1. Rb2CeTe3 (No. 12): ML-r2SCAN and r2SCAN+rVV10 high-frequency dielectric constant ε_∞ 6.53